CsCu3O2 (#164), (0001) surface by ML-r2SCAN -> ionization energy 2.13 eV
HfSi2–GaAs (001) interface by ML-r2SCAN -> specific interface energy γi 0.21 J/m²
Si3Zr (#194), (21-30) surface by ML-r2SCAN -> work function φ 4.24 eV
NiOSb2 (P-3m1) by ML-r2SCAN+rVV10 -> bulk modulus K 82 GPa
P63/mmc LaSeF(0001) on Pnma Sb2Se3(100) by ML-r2SCAN+rVV10 with HSE06 band edges -> VBO (film − the substrate) 0.23 eV
NiSi2 (111)/1L PdS2 contact by ML-r2SCAN+rVV10 -> work of adhesion W_adh for rigid separation 1.06 J/m²
As36S51Sb13 glass by an ML model of a learned potential -> mass density 3.50 g/cm³
Al0.43Si0.24Mg0.2La0.13O1.52 glass by ML-r2SCAN (remark: a learned potential made the glass) -> ΔEf -3.13 eV/atom